Estimates, from a fitted model

For each compound: ML-estimated volume per atom [Å³/atom]; ML-estimated bulk modulus K [GPa]; ML-estimated Debye temperature [K]; ML-estimated highest optical phonon frequency [meV]; ML-estimated shear modulus [GPa]
RbSbSeO4F2, 16.48 26 237 110 16
I2 Rh1, 29.8 24 136 26 12
Al1 H1 Na2 O11 Si4, 12.49 54 529 190 33
Cs2 K1 Mn1 O4, 21.2 34 206 97 13
Al2 Cd3 S8, 22.0 55 270 59 21
PH₉PtC₃Br₂, 13.05 12 185 390 5.3
Cr1 I1 S1, 25.0 19 219 46 17
K3NiO4, 17.36 35 285 91 14